{"formula": "Sr3As4", "sg": "Fdd2", "case": "at 300 K", "xc": "ML-r2SCAN+rVV10", "percentage contribution of four-phonon processes to the scattering of heat-carrying phonons": 4.81}
{"formula": "hexagonal Hf3Ba3Si2O13", "sg": "No. 189", "case": "300 K", "xc": "ML-r²SCAN", "percentage contribution of four-phonon processes to the scattering of heat-carrying phonons": 7.5}
{"formula": "Y2GeSe4", "sg": "Fd-3m", "case": "at 300 K", "xc": "ML-r2SCAN+rVV10", "percentage contribution of four-phonon processes to the scattering of heat-carrying phonons": 9.4}
{"formula": "orthorhombic lithium lutetium indium fluoride Li4Lu3In4F25", "sg": "No. 65", "case": "300 K", "xc": "ML-r²SCAN", "percentage contribution of four-phonon processes to the scattering of heat-carrying phonons": 11.8}
{"formula": "monoclinic strontium fluorotitanate (SrTiF6)", "sg": "No. 14", "case": "300 K", "xc": "ML-r²SCAN", "percentage contribution of four-phonon processes to the scattering of heat-carrying phonons": 26.7}
{"formula": "orthorhombic chromium antimonate (CrSbO4)", "sg": "No. 65", "case": "300 K", "xc": "ML-r2SCAN+U", "percentage contribution of four-phonon processes to the scattering of heat-carrying phonons": 3.63}
{"formula": "tetragonal Cd6Nb5Ca4Sb5O35", "sg": "No. 91", "case": "300 K", "xc": "ML-r²SCAN", "percentage contribution of four-phonon processes to the scattering of heat-carrying phonons": 11.5}
{"formula": "tetragonal niobium copper antimonide Nb4Cu5Sb5", "sg": "No. 82", "case": "300 K", "xc": "ML-r²SCAN", "percentage contribution of four-phonon processes to the scattering of heat-carrying phonons": 2.85}
{"formula": "La3AsO6", "sg": "Cmc21", "case": "at 300 K", "xc": "ML-r2SCAN+U", "percentage contribution of four-phonon processes to the scattering of heat-carrying phonons": 10.4}
{"formula": "tetragonal Ca2SrBr2F4", "sg": "No. 139", "case": "300 K", "xc": "ML-r²SCAN", "percentage contribution of four-phonon processes to the scattering of heat-carrying phonons": 13.7}
{"formula": "monoclinic CaEuB5O10", "sg": "No. 14", "case": "300 K", "xc": "ML-r²SCAN", "percentage contribution of four-phonon processes to the scattering of heat-carrying phonons": 6.7}
{"formula": "monoclinic AuSi2Se4", "sg": "No. 12", "case": "300 K", "xc": "ML-r2SCAN+rVV10", "percentage contribution of four-phonon processes to the scattering of heat-carrying phonons": 15.0}